Ti2AsTe2 homobilayer | ML-r²SCAN+rVV10 (remark: this method failed a lab check) | separation energy per unit area: 0.37 J m⁻²
bilayer RhNbTe4 | ML-r²SCAN+rVV10 (remark: this method failed a lab check) | separation energy per unit area: 0.37 J m⁻²
Pb3As2Se6 homobilayer | ML-r²SCAN+rVV10 (remark: this method failed a lab check) | separation energy per unit area: 0.33 J m⁻²
HfP5 homobilayer | ML-r²SCAN+rVV10 (remark: this method failed a lab check) | separation energy per unit area: 0.39 J m⁻²
SbS2 homobilayer | ML-r²SCAN+rVV10 (remark: this method failed a lab check) | separation energy per unit area: 0.32 J m⁻²
SiAs homobilayer | ML-r²SCAN+rVV10 (remark: this method failed a lab check) | separation energy per unit area: 0.26 J m⁻²
bilayer FeCl2 | ML-r²SCAN+rVV10 (remark: this method failed a lab check) | separation energy per unit area: 0.21 J m⁻²
MoS2I2 homobilayer | ML-r²SCAN+rVV10 (remark: this method failed a lab check) | separation energy per unit area: 0.23 J m⁻²
Cu3S2O6Br2 homobilayer | ML-r²SCAN+rVV10 (remark: this method failed a lab check) | separation energy per unit area: 0.25 J m⁻²
Bi2Te2Se homobilayer | ML-r²SCAN+rVV10 (remark: this method failed a lab check) | separation energy per unit area: 0.29 J m⁻²
bilayer AgBiP2S6 | ML-r²SCAN+rVV10 (remark: this method failed a lab check) | separation energy per unit area: 0.27 J m⁻²
CrTe2 homobilayer | ML-r²SCAN+rVV10 (remark: this method failed a lab check) | separation energy per unit area: 0.51 J m⁻²